Surrogate-model predictions

{"formula": "zinc-blende GaAs", "case": "first-neighbour pair formed by a single Co interstitial and Ti on the Ga sublattice", "xc": "ML-predicted HSE06", "association energy for Ti_Ga(+1) + Co_i(+1) → Ti_Ga–Co_i(+2) [eV]": -0.24}
{"formula": "monoclinic ZrO2", "case": "W interstitial carrying total charge +3", "xc": "ML-HSE06", "rate-limiting migration barrier [eV]": 2.71}
{"formula": "β-SiC", "case": "Ag occupying one C site with interstitial F as its nearest neighbour", "xc": "estimated HSE06", "charge-neutral pair binding energy [eV]": 2.7}
{"formula": "cubic Sc2O3", "sg": "Ia-3", "case": "Y replacing a Sc atom beside Cu on the Sc site", "xc": "ML-predicted HSE06", "energy lowering upon pairing, Cu_Sc(0) + Y_Sc(0) → Cu_Sc–Y_Sc(0) [eV]": 0.33}